single-layer GaSe/TiSe2 interface by ML-r2SCAN+rVV10 with HSE06 band edges (remark: this method failed a lab check) -> Schottky barrier Φn 2.05 eV
single-layer GeS/Co (10-10) interface by ML-r2SCAN+rVV10 with HSE06 band edges (remark: this method failed a lab check) -> Schottky barrier Φn 0.84 eV
monolayer phosphorene on Tl(0001) by ML-r2SCAN+rVV10 with HSE06 band edges (remark: this method failed a lab check) -> Schottky barrier Φn 0.29 eV
single-layer α-In2Se3 (octahedral In down)/Al (111) interface by ML-r2SCAN+rVV10 with HSE06 band edges (remark: this method failed a lab check) -> Schottky barrier Φn -0.44 eV
monolayer ZrNCl on Ti(10-11) by ML-r2SCAN+rVV10 with HSE06 band edges (remark: this method failed a lab check) -> Schottky barrier Φn -0.27 eV
monolayer HfS2 on Cu(110) by ML-r2SCAN+rVV10 with HSE06 band edges (remark: this method failed a lab check) -> Schottky barrier Φn 0.27 eV
single-layer WSe2/Hf (10-10) interface by ML-r2SCAN+rVV10 with HSE06 band edges (remark: this method failed a lab check) -> Schottky barrier Φn 0.76 eV
single-layer PtS2/Ta2Se interface by ML-r2SCAN+rVV10 with HSE06 band edges (remark: this method failed a lab check) -> Schottky barrier Φn 0.45 eV
monolayer ZrSe3 on In(101) by ML-r2SCAN+rVV10 with HSE06 band edges (remark: this method failed a lab check) -> Schottky barrier Φn 0.36 eV
monolayer antimonene on Au(110) by ML-r2SCAN+rVV10 with HSE06 band edges (remark: this method failed a lab check) -> Schottky barrier Φn 0.73 eV
single-layer α-In2Se3 (tetrahedral In down)/Sb (0001) interface by ML-r2SCAN+rVV10 with HSE06 band edges (remark: this method failed a lab check) -> Schottky barrier Φn 0.42 eV
single-layer PtSe2/PtTe interface by ML-r2SCAN+rVV10 with HSE06 band edges (remark: this method failed a lab check) -> Schottky barrier Φn 0.84 eV
single-layer PdSe2/TaC (100) interface by ML-r2SCAN+rVV10 with HSE06 band edges (remark: this method failed a lab check) -> Schottky barrier Φn 0.77 eV
monolayer MoSSe (Se side down) on Ir(111) by ML-r2SCAN+rVV10 with HSE06 band edges (remark: this method failed a lab check) -> Schottky barrier Φn 1.02 eV
monolayer SnS2 on Zn(0001) by ML-r2SCAN+rVV10 with HSE06 band edges (remark: this method failed a lab check) -> Schottky barrier Φn 0.16 eV
single-layer SnS/Zn (10-10) interface by ML-r2SCAN+rVV10 with HSE06 band edges (remark: this method failed a lab check) -> Schottky barrier Φn 0.94 eV
single-layer ZrSe3/Cu (110) interface by ML-r2SCAN+rVV10 with HSE06 band edges (remark: this method failed a lab check) -> Schottky barrier Φn 0.27 eV
monolayer GaS on As(0001) by ML-r2SCAN+rVV10 with HSE06 band edges (remark: this method failed a lab check) -> Schottky barrier Φn 0.76 eV
single-layer ZrSe2/ZrTe2 interface by ML-r2SCAN+rVV10 with HSE06 band edges (remark: this method failed a lab check) -> Schottky barrier Φn 0.26 eV
single-layer BiOI/Td-WTe2 interface by ML-r2SCAN+rVV10 with HSE06 band edges (remark: this method failed a lab check) -> Schottky barrier Φn -0.10 eV
single-layer PbI2/In (001) interface by ML-r2SCAN+rVV10 with HSE06 band edges (remark: this method failed a lab check) -> Schottky barrier Φn -0.20 eV
single-layer α-In2Se3 (octahedral In down)/NiSi2 (110) interface by ML-r2SCAN+rVV10 with HSE06 band edges (remark: this method failed a lab check) -> Schottky barrier Φn -0.37 eV
single-layer SnSe/Fe (110) interface by ML-r2SCAN+rVV10 with HSE06 band edges (remark: this method failed a lab check) -> Schottky barrier Φn 0.76 eV
single-layer ZrSe2/AuIn2 (111) interface by ML-r2SCAN+rVV10 with HSE06 band edges (remark: this method failed a lab check) -> Schottky barrier Φn 0.24 eV
monolayer MoTe2 on Ni(111) by ML-r2SCAN+rVV10 with HSE06 band edges (remark: this method failed a lab check) -> Schottky barrier Φn 0.71 eV
monolayer MoSSe (Se side down) on RuAl(110) by ML-r2SCAN+rVV10 with HSE06 band edges (remark: this method failed a lab check) -> Schottky barrier Φn 0.92 eV
single-layer SnSe/TaS2 interface by ML-r2SCAN+rVV10 with HSE06 band edges (remark: this method failed a lab check) -> Schottky barrier Φn 1.57 eV
single-layer BiOI/ZrSiTe interface by ML-r2SCAN+rVV10 with HSE06 band edges (remark: this method failed a lab check) -> Schottky barrier Φn 0.10 eV
single-layer α-In2Se3 (tetrahedral In down)/Ir (100) interface by ML-r2SCAN+rVV10 with HSE06 band edges (remark: this method failed a lab check) -> Schottky barrier Φn 0.12 eV
single-layer MoSe2/Cu (110) interface by ML-r2SCAN+rVV10 with HSE06 band edges (remark: this method failed a lab check) -> Schottky barrier Φn 0.59 eV
monolayer WS2 on VN(100) by ML-r2SCAN+rVV10 with HSE06 band edges (remark: this method failed a lab check) -> Schottky barrier Φn 0.30 eV
single-layer HfSe2/Au (111) interface by ML-r2SCAN+rVV10 with HSE06 band edges (remark: this method failed a lab check) -> Schottky barrier Φn 0.25 eV